Estimates from a network trained on simulations for known or invented materials (not first-principles results)

glassy As26Sb8Te66 was studied in ML-r2SCAN+D3 (remark: a learned potential made the glass), where its predicted gap without tail states equals 0.9 eV. amorphous Ta65Ti27Te8 oxide was studied in ML-r2SCAN+rVV10 (remark: a learned potential made the glass), where its formation energy equals -3.0 eV/atom. P-3m1 GST(0001) on a F-43m TiPtSn(100) substrate was studied in ML-r2SCAN+rVV10 with HSE06 band edges, where its valence offset (film less substrate) equals 0.2 eV. Within ML-DFT-r2SCAN, strontium dioxide(110) (I4/mmm) (from the bulk band edges) is found to have an ionization potential of 3.9 eV. Se on Hg's site in Cd4Hg3Se7 (P3) was studied in ML-DFT-HSE06 (remark: further charges may be stable), where its transition level above valence band (+1/0) equals 0.3 eV. ScMgCoSn2 (I-4m2) was studied in ML-DFT-r2SCAN, where its plasma frequency equals 2.5 eV. Within ML-DFT-r2SCAN, Si6Sn5Ir6Ru6 (I4/mmm) is found to have a plasma frequency of 3.7 eV. Within ML-DFT-r2SCAN, Ta12Nb7AuO20 (P4/mmm) is found to have a shear modulus of 148 GPa. Within ML-DFT-r2SCAN, Mg2Au3Ga2 (C2/m) is found to have a shear modulus of 24 GPa. CsCa2W2ReO12 (C2/c) was studied in ML-DFT-r2SCAN, where its hole mass equals 8 m_e. Rb3EuNbSb3O11 (C2/c) (absolute temperature 300 K) was studied in ML-DFT-r2SCAN, where its isotopically pure lattice thermal conductivity equals 1.8 W/(m K). Aluminum vacancy hopping in Al3MoO6 (R3) (ion charge: 3, path: the easiest) was studied in ML-r2SCAN+U on a learned potential's paths, where its migration barrier equals 2.2 eV.